Rough figures, taken from calculations and perturbed at random

[approximate HSE06] polar orthorhombic HfO₂ in Pca2₁, N-N pair (N_{O}–N_{O}): binding energy (positive if they attract) (N_O(+1) + N_O(+1) → N_O–N_O(+2)) = 3 eV
[approximate HSE06] zinc blende SiC, H-vacancy pair (Hᵢ–V_{C}) (remark: the atom fills the vacancy): binding energy (positive if they attract) (v_C(+2) + H_i(+1) → v_C–H_i(+3)) = 0.83 eV